# ML estimates for real and hypothetical materials (not first-principles results)

CO6PtSn (I4/m), interstitial C (C_i)
functional: ML-HSE06
remark: further charges may be stable
ε(+1/0) − Ev: 1.81 eV

Ge2P2Sr (P42mc), substitutional I on the P site (I_P)
functional: ML-DD-RSH-CAM
remark: further charges may be stable
ε(+1/0) − Ev: 1.05 eV

BaGeSiS4 (P21/m), P on Ge's site
functional: ML-HSE06
remark: further charges may be stable
ε(+1/0) − Ev: 2.16 eV

ordered BaSe0.8S0.2 (Immm), substitutional Br on the Se site (Br_Se)
functional: ML-r2SCAN+rVV10 with HSE06 band edges
remark: further charges may be stable
ε(+1/0) − Ev: 2.81 eV

Ba2C6Cl6MgO6 (R-3), O on the Cl site (O_Cl)
functional: ML-r2SCAN with HSE06 band edges
remark: further charges may be stable
ε(+1/0) − Ev: 0.97 eV

Bi6O20P4Sr (P-1), substitutional Au on the O site (Au_O)
functional: ML-r2SCAN with HSE06 band edges
remark: further charges may be stable
ε(+1/0) − Ev: 2.55 eV

strontium indium oxide (SrIn2O4) (Pnma), substitutional Sn on the In site (Sn_In)
functional: ML-HSE06
remark: further charges may be stable
ε(+1/0) − Ev: 3.48 eV

cubic Mg3P2, substitutional Cu on the Mg site (Cu_Mg)
functional: ML-r2SCAN with HSE06 band edges
remark: further charges may be stable
ε(+1/0) − Ev: 0.33 eV